Estimated by a model fitted to DFT

## baddeleyite-type HfO2, defect pair of S substituting for O and Mo substituting for Hf
ML-estimated DFT-HSE06 results
remark: shallow levels aren't counted
(0/+1) defect level above the top of the valence band: 3.08 eV